CaMnCO5 (C2/c), neutral O vacancy, O-rich | ML-r2SCAN | defect formation enthalpy ΔH$_{f}$ 1.29 eV
Ga$_{2}$IrRuCa (P4/nmm), neutral Ga vacancy defect, under gallium-rich conditions | ML-r2SCAN | defect formation enthalpy ΔH$_{f}$ 2.30 eV
Mo$_{3}$NbCsSe$_{6}$S$_{2}$ (P-6m2), neutral Se vacancy defect, under selenium-rich conditions | ML-r2SCAN+rVV10 | defect formation enthalpy ΔH$_{f}$ 2.93 eV
HfTiGe (P-62m), neutral Ti vacancy defect, under titanium-rich conditions | ML-r2SCAN | defect formation enthalpy ΔH$_{f}$ 2.81 eV